Values estimated by a neural network for known or invented materials (not calculations):

According to ML-HSE06, Bi<sub>4</sub>Ti<sub>8</sub>NaRb<sub>3</sub>O<sub>24</sub> in P3m1 has an estimated band gap of 3.93 eV.
According to ML-HSE06, NiAsSe in P2<sub>1</sub>3 has an estimated band gap of 0.00 eV.